According to ML-r²SCAN+rVV10, without spin-orbit coupling, over all directions, Ca3Ta4Ga6O22 (space group P4/n) has an electron effective mass of 1.02 m_e. According to ML-r²SCAN, AlIrO₆H₆ (space group P2₁) has an electron effective mass of 1.56 m_e. According to ML-r²SCAN+U, Mn₄Be₃Ge₃O₁₂S (space group P-43n) has an electron effective mass of 0.43 m_e. At the ML-r²SCAN+rVV10 level, C₄B₅ErN₂O₇S (space group P2₁/c) shows an electron effective mass of 5.0 m_e. According to ML-r²SCAN, CsAlSe₂O₈ (space group P-3) has an electron effective mass of 0.62 m_e. According to ML-r²SCAN, Gd₂Si₂Pd₂Se₅Cl₂O₃ (space group P4/nmm) has an electron effective mass of 0.63 m_e. At the ML-HSE06 with spin-orbit coupling where it matters, over all directions level, Sn₂Mg₂AsP₃ (space group C2) shows an electron effective mass of 0.171 m_e. According to ML-r²SCAN+rVV10, InPSe₂O₂ (space group P1) has an electron effective mass of 0.47 m_e. According to ML-r²SCAN, Tc₂SrBa₂S₆ (space group C2/m) has an electron effective mass of 1.52 m_e. According to ML-r²SCAN, Cs3Sn2(SO4)2Cl3 (space group C2/m) has an electron effective mass of 1.31 m_e. According to ML-r²SCAN, Y₄Zn₃O₉ (space group Im-3m) has an electron effective mass of 0.42 m_e. At the ML-r²SCAN level, TiGaOF₅ (space group P1) shows an electron effective mass of 16.1 m_e.